Predictions of a model fitted to DFT for possibly hypothetical materials (not calculations):

La4Bi6Te6Se9 (space group P-1) / ML-r²SCAN+rVV10 and r²SCAN / electron polaron mass 0.40 m0
Rb2Bi4O11 (rubidium bismuth oxide) (space group Immm) / ML-r²SCAN / electron polaron mass 0.4 m0
Ca7CdIn16O32 (calcium cadmium indium oxide) (space group P-43m) / ML-r²SCAN / electron polaron mass 0.38 m0
LaZr3O8 (space group P-1) / ML-r²SCAN / electron polaron mass 5 m0
ordered Mg0.5Cd0.5Se (space group R3m) / ML-r²SCAN / electron polaron mass 0.17 m0
Mg2Sn (space group P3) / ML-r²SCAN / electron polaron mass 0.31 m0
ordered SrAl0.75Ga0.25H5 (space group P2_1/c) / ML-r²SCAN / electron polaron mass 1.7 m0
BaAsS3 (space group P2_1/c) / ML-r²SCAN+rVV10 and r²SCAN / electron polaron mass 3.3 m0
K2TeBi (space group Cmcm) / ML-r²SCAN+rVV10 and r²SCAN / electron polaron mass 0.4 m0
C10H9N3OS (space group P-1) / ML-r²SCAN / electron polaron mass 6 m0
AcYScSbSe7 (space group P2_1) / ML-r²SCAN / electron polaron mass 0.7 m0
BaGe2P2 (space group P4_2mc) / ML-r²SCAN / electron polaron mass 0.5 m0
BaPr2Ti3O10 (barium praseodymium titanium oxide) (space group Cmcm) / ML-r²SCAN / electron polaron mass 1.7 m0
Ba6Y2As4O19 (space group I4/mcm) / ML-r²SCAN / electron polaron mass 0.9 m0
zinc gallium telluride (space group I-4) / ML-r²SCAN+rVV10 and r²SCAN / electron polaron mass 0.33 m0
Cs3OI (space group Pm-3m) / ML-r²SCAN / electron polaron mass 0.6 m0
SrSi6N8 (space group Imm2) / ML-r²SCAN / electron polaron mass 2.5 m0
CsAgF6 (cesium silver fluoride) (space group R-3) / ML-r²SCAN / electron polaron mass 14 m0
HfSn3O8 (space group P-1) / ML-r²SCAN / electron polaron mass 0.38 m0
Ca2TiO4 (calcium titanium oxide) (space group Imma) / ML-r²SCAN / electron polaron mass 5 m0
Mg3WC2N6 (space group Cm) / ML-r²SCAN / electron polaron mass 2.6 m0
Lu2OS2 (space group P-1) / ML-r²SCAN+rVV10 and r²SCAN / electron polaron mass 2.6 m0
Na2LaBiTe4 (sodium lanthanum bismuth telluride) (space group P-1) / ML-r²SCAN+rVV10 and r²SCAN / electron polaron mass 0.6 m0
AgGaGeSe4 (space group P-4) / ML-r²SCAN+rVV10 and r²SCAN / electron polaron mass 0.22 m0